ML-r²SCAN predicts that LaY2Hf3Mg2InGa3 in P3m1 has a shear modulus μ of 48.1 GPa.

ML-r²SCAN gives the (11-2) face of Ti7Ta5C9 in Cm a specific surface energy of 2.17 J m-2.

ML-r2SCAN+rVV10 with HSE06 band edges predicts that an indium-for-cadmium substitution (InCd) in MgCd2Se2S in Cmc21 (at the allowed chemical potentials that minimize its formation energy) (remark: further charges may be stable) has an energy of defect formation with the Fermi level at the gap centre of -0.36 eV.

ML-r2SCAN+rVV10 with HSE06 band edges predicts that the Al2SiO5(101)/Ag(001) interface has an n-SBH of 2.66 eV.

ML-r²SCAN predicts that NiSbPd18Pb3 in P-6m2 has a ΔH_f of -0.19 eV atom⁻¹.

ML-r2SCAN+rVV10 with HSE06 band edges gives cubic ZnSe(110) grown on tetragonal NdOBr(001), fit 2 (remark: 4f levels left out) a valence band offset (film relative to the substrate) of 1.58 eV.

ML-r²SCAN gives Au dissolved in Cu at 500 K a Gibbs energy of GB segregation of -0.33 eV.

ML-r²SCAN gives Dy6Ag3Mo3HO20 in Cmme (remark: 4f levels left out) an estimated E_g of 1.67 eV.

ML-r²SCAN gives amorphous Ta2O5-doped SiO2 (18.3 mol% Ta2O5) (remark: a learned potential made the glass) a formation energy per atom (ΔE_f) of -2.93 eV atom⁻¹.

an ML model of the study of a defect (r2SCAN, against HSE06's band edges) predicts that interstitial chlorine (Cl_i) in Sc2GaAlO6 in P21/c (remark: further charges may be stable) has an E_f(defect) at E_F = (E_V + E_C)/2 for the most favorable chemical potentials of 8.52 eV.

ML-HSE gives the (11-20) face of Zn3Ga2O6 in R3m (from the bulk band edges) a VBM depth below vacuum of 6.96 eV.

ML-r²SCAN gives Y3Ir2Al in P4/mmm a free-carrier plasma frequency of 4.12 eV.

ML-r²SCAN gives the (100) face of La2Ho2BS3 in Cmmm a specific surface energy of 0.72 J m-2.

ML-r2SCAN+rVV10 predicts that a-ZnO-B2O3-SiO2 (21.2 mol% B2O3 and 14.5 mol% SiO2, balance ZnO) (remark: a learned potential made the glass) has a formation energy per atom (E_form) of -2.17 eV atom⁻¹.

ML-r2SCAN+rVV10 gives the (211) face of ScZr2Sb in P42/mmc a specific surface energy of 1.50 J m-2.

ML-r²SCAN predicts that the neutral sulfur vacancy (VS) in LiBiS2 in Fd-3m (S-rich limit) has a formation enthalpy of 2.20 eV.

ML-r2SCAN+rVV10 predicts that Co(0001) on CoSi(001) (FeSi structure) (remark: this method failed a lab check) has a work of interfacial separation per unit area of 3.87 J m-2.

ML-r2SCAN+rVV10 predicts that the WSi2(001)/Fe(110) interface (remark: this method failed a lab check) has a work of interfacial separation per unit area of 4.29 J m-2.

ML-r2SCAN+rVV10 with HSE06 band edges predicts that the Ca2N–1L WSi2N4 interface (remark: this method failed a lab check) has an n-SBH of 0.20 eV.

ML-r²SCAN gives the (11-20) face of YCu3Ir2O6 in P63/mcm a VBM depth below vacuum of 4.59 eV.

ML-r2SCAN+rVV10 gives a-SiO2-Y2O3-Ta2O5 (25.3 mol% Y2O3 and 4.5 mol% Ta2O5, balance SiO2) (remark: a learned potential made the glass) a Young's modulus of elasticity of 87 GPa.

ML-r²SCAN gives a neutral N vacancy in La3NiN in Cmcm (N-rich) a formation enthalpy of 3.18 eV.

ML-r²SCAN predicts that the (041) surface of KIrPb2 in Cmcm has a specific surface energy of 0.41 J m-2.

ML-r2SCAN with HSE06 band edges gives ScH2 in contact with ZnO(0001) (remark: this method failed a lab check) an n-SBH of -0.39 eV.